Learned estimates of DFT results (not calculations)

We ran ML-hybrid DFT (HSE06) on orthorhombic YWN3 in Cmcm, orthorhombic and found that its predicted energy band gap is 2.1 eV.
When the (100) surface of CaTe in Fm-3m is calculated with ML-r²SCAN+rVV10, the ionization potential (IP) is 4.9 eV.
When CdZnSi2P4 in Pc (at 300 K) is calculated with ML-DFT (r2SCAN), the isotopically pure κ_ph is 14 W/(m K).
When a (010)-oriented orthorhombic NiIrGe2 surface in Pmc2_1, orthorhombic is calculated with ML-r²SCAN+rVV10, the E_vac − E_F is 4.8 eV.
When monoclinic Li2Fe7Cl11OF6 in P2_1/c, monoclinic is calculated with ML-r²SCAN+U and HSE06, the ε(0) is 9.
We ran ML-r²SCAN+rVV10 on Pa-3 PdAs2(110) on Pna21 BiInO3(010), fit 2 (remark: this method failed a lab check) and found that its ideal work of separation (W_sep) is 1.2 J/m2.
We ran ML-r²SCAN+rVV10 on a-Al0.45Ga0.29Si0.26 (remark: a learned potential made the glass) and found that its elastic modulus (E) is 85 GPa.
When Sn on Al's site in ScAlSiO5 in Pnma (in the growth that favours it most) is calculated with ML-r²SCAN with HSE06 band edges (remark: further charges may be stable), the formation energy with the Fermi level at midgap is 1.0 eV.
When a hexagonal ZnO(10-10)/cubic BeSe(110) junction is calculated with ML-r²SCAN+rVV10 with HSE06 band edges, the valence band offset of the film with respect to the substrate is -1.6 eV.
We ran ML-DFT (r2SCAN) on a (100)-oriented orthorhombic RbInTe surface in Pnma, orthorhombic and found that its specific surface energy is 0.2 J/m2.
When rhombohedral KSr2Ir in R-3m, rhombohedral is calculated with ML-r²SCAN+rVV10, the shear modulus μ is 6 GPa.
When orthorhombic Sr2SnSe2O2 in Ama2, orthorhombic is calculated with ML-DFT (r2SCAN), the shear modulus μ is 27 GPa.
When tetragonal LiCeHf2Th2S6 in P4/mmm, tetragonal is calculated with ML-DFT (r2SCAN) (remark: without LO-TO splitting), the maximum zone-center phonon frequency (no LO-TO splitting) is 359 cm⁻¹.
We ran ML-DFT (PBEsol) on trigonal TiBi3 in P-3m1, trigonal and found that its predicted energy band gap is 0.0 eV.
When BaGa2GeSe6 in F-43m is calculated with ML-DFT (r2SCAN), the optical dielectric constant is 6.1.
When hexagonal Co(0001) covered by tetragonal Nb3Si2(100) is calculated with ML-r²SCAN+rVV10 (remark: this method failed a lab check), the ideal work of separation (W_sep) is 3.9 J/m2.